| crystal | space group | method | result |
|---|---|---|---|
| monoclinic BaScAsO5 | Cm | ML-r²SCAN | hydrostatic pressure coefficient of the energy gap 26 meV/GPa |
| monoclinic Eu8SeSI8 | C2/m | ML-r2SCAN+rVV10 | reflectivity at the dip 11.8 % |